Machine-learning estimates, not calculations

{"formula": "cubic V(100)/cubic ThN(100) interface", "xc": "ML-r2SCAN+rVV10", "work of separation W_sep [J m⁻²]": 2.6}
{"formula": "cubic CuAu3(100)/monoclinic NdS2(010) interface", "xc": "ML-r2SCAN+rVV10", "remark": "this method failed a lab check: work of separation", "work of separation W_sep [J m⁻²]": 1.3}
{"formula": "F-43m YNiSb(100) on P42/mnm MgF2(110)", "xc": "ML-r2SCAN+rVV10", "work of separation W_sep [J m⁻²]": 0.8}
{"formula": "orthorhombic NiGe(011)/cubic TbAs(100) interface", "xc": "ML-r2SCAN+rVV10", "work of separation W_sep [J m⁻²]": 1.3}
{"formula": "orthorhombic Pd2B(101)/rhombohedral MnTiO3(01-12) interface", "xc": "ML-r2SCAN+rVV10", "remark": "this method failed a lab check: work of separation", "work of separation W_sep [J m⁻²]": 1.7}
{"formula": "cubic YNiSb(100)/cubic InAs(100) interface", "xc": "ML-r2SCAN+rVV10", "work of separation W_sep [J m⁻²]": 2.2}
{"formula": "Pm-3m MgPd(111) on F-43m ZnS(110)", "xc": "ML-r2SCAN+rVV10", "remark": "this method failed a lab check: work of separation", "work of separation W_sep [J m⁻²]": 1.4}
{"formula": "SiO2(100) (rutile structure) with a Ni(001) overlayer", "xc": "ML-r2SCAN+rVV10", "remark": "this method failed a lab check: a work of adhesion's change between two substrates", "work of separation W_sep [J m⁻²]": 0.7}
{"formula": "Pnma Ca3AsN(100) on F-43m BAs(110)", "xc": "ML-r2SCAN+rVV10", "work of separation W_sep [J m⁻²]": 0.7}
{"formula": "monoclinic ZnWO4(010)/trigonal CaZn2P2(0001) interface", "xc": "ML-r2SCAN+rVV10", "work of separation W_sep [J m⁻²]": 0.5}
{"formula": "cubic YbHg(100)/tetragonal InGaAs2(001) [zincblende (100)] interface", "xc": "ML-r2SCAN+rVV10", "remark": "this method failed a lab check: work of separation", "work of separation W_sep [J m⁻²]": 2.1}
{"formula": "cubic Rh(111)/tetragonal Ti5Se4(110) interface", "xc": "ML-r2SCAN+rVV10", "work of separation W_sep [J m⁻²]": 2.6}